compound	symmetry	case	functional	remark	result
Ba₃Li₂Mg₆Se₁₀	No. 111	-	ML-G0W0 with spin-orbit coupling	-	estimated electronic band gap 3.7 eV
Sm2SiO2(BO3)2	C2/c	-	ML-DFT-r2SCAN	-	modulus of elasticity in shear 69 GPa
AgPtRb	No. 7	neutral Pt vacancy (VPt), under platinum-rich conditions	ML-DFT-r2SCAN	-	formation enthalpy 1.0 eV
crystalline WZrC2 on amorphous ZrO2 with 7 O/nm² between them	-	-	ML-DFT-r2SCAN	a learned potential made the glass	work of separation W_sep without relaxation 2.8 J/m2
CaBi	P-1	(1-22) surface	ML-DFT-r2SCAN	-	surface energy γ 0.5 J/m2
Mo₂O₈Zr	No. 182	-	ML-r2SCAN+rVV10	-	estimated electronic band gap 3.6 eV
non-crystalline Te₀.₃Si₀.₂₁Se₀.₁₉Ge₀.₁₅Sb₀.₁₅	-	-	ML-r2SCAN+D3	a learned potential made the glass	formation energy per atom (ΔEf) 0.0 eV per atom
Ga2O3	C2/m	interstitial H	an ML model of the study of a defect (r2SCAN, against HSE06's band edges)	further charges may be stable	defect formation energy at mid-gap under the most favorable growth conditions 0.0 eV